Values estimated by a neural network for possibly hypothetical materials:

SrPdPtSn (space group R3m) by ML-r2SCAN => optical reflectivity R at 450 nm 39.8 %
Mg2Co2Ti (space group Cmcm) by ML-r2SCAN => optical reflectivity R at 450 nm 56.1 %
YTa6Fe12Si10 (space group Cmmm) by ML-r2SCAN => optical reflectivity R at 450 nm 49.9 %
Nb6Al2MoRhAu6 (space group P6_3mc) by ML-r2SCAN => optical reflectivity R at 450 nm 56.3 %
ZrMn6Sb (space group P4/mmm) by ML-r2SCAN => optical reflectivity R at 450 nm 47.7 %
Zn6Ga2Ge (space group C2/m) by ML-r2SCAN => optical reflectivity R at 450 nm 80.1 %
LaAu7Sc5 (space group Imm2) by ML-r2SCAN => optical reflectivity R at 450 nm 42.3 %
SnRu2RhC (space group P4/mmm) by ML-r2SCAN => optical reflectivity R at 450 nm 50.7 %
Zn5Si15Ni8Pt12 (space group Pm) by ML-r2SCAN => optical reflectivity R at 450 nm 48.1 %
SrZnScGe2 (space group I-4m2) by ML-r2SCAN => optical reflectivity R at 450 nm 45.5 %
Ta6NpBi2 (space group P-62m) by ML-r2SCAN => optical reflectivity R at 450 nm 50.0 %
Ca2Zr4Sc5Ga3Co2Ge2 (space group R3m) by ML-r2SCAN => optical reflectivity R at 450 nm 48.9 %
ZrSc3Ti4B12Mo2 (space group Fmmm) by ML-r2SCAN => optical reflectivity R at 450 nm 47.3 %
Ba2La3Mg10Zn6Ni2 (space group R-3m) by ML-r2SCAN => optical reflectivity R at 450 nm 60.9 %
Sc5Mg2Ir2Cu (space group P4/mbm) by ML-r2SCAN => optical reflectivity R at 450 nm 46.8 %
Hf4Co3CuPd4Rh4 (space group F-43m) by ML-r2SCAN => optical reflectivity R at 450 nm 48.9 %
Y2Zr4Rh9 (space group P4mm) by ML-r2SCAN => optical reflectivity R at 450 nm 46.6 %
Y2Co4Ge3B (space group P4mm) by ML-r2SCAN => optical reflectivity R at 450 nm 41.1 %
UIrAl (space group P-62m) by ML-r2SCAN => optical reflectivity R at 450 nm 48.9 %
La2Mg2Rh4B (space group I4/mmm) by ML-r2SCAN => optical reflectivity R at 450 nm 48.4 %
La6Zr2SnAs4Se5 (space group R-3m) by ML-r²SCAN+rVV10 => optical reflectivity R at 450 nm 32.4 %
BaCu2SnSi (space group R3m) by ML-r2SCAN => optical reflectivity R at 450 nm 40.8 %
Al6FeBa (space group Fmmm) by ML-r2SCAN => optical reflectivity R at 450 nm 58.1 %
Ni2PdBi4 (space group R-3m) by ML-r2SCAN => optical reflectivity R at 450 nm 61.4 %